These notes report only estimates from a machine-learned model of what the named methods would give, not calculations or measurements. Some random noise has been added.

The short answer is that the ML-estimated HSE06 pair binding strength (energy by which the neutral pair lies below its separate neutral constituents) for a complex of an interstitial H atom and Sr on the Ge sublattice at nearest-neighbour separation in Ge is 2.40 eV.
System: the defect in Ge (Fd-3m) made by adding one Mo atom in an interstitial position to a vacancy with four Mg on neighbouring lattice sites; functional: ML-estimated HSE06; attachment energy (one extra neutral interstitial joining a neutral cluster, positive if bound): 2.1 eV.
Entry for the nearest-neighbour pair of a single B interstitial and the Co_Si substitutional defect in SiGe: ML-estimated HSE06 neutral-pair binding energy (positive when the pair is more stable than its separate neutral parts) = about 2.27 eV.
Within the ML-estimated HSE06 approximation, the total association energy (energy released when the vacancy and all dopants come together, all species neutral) for the vacancy-dopant cluster SeBe2V in silicon takes the value about 5.7 eV.
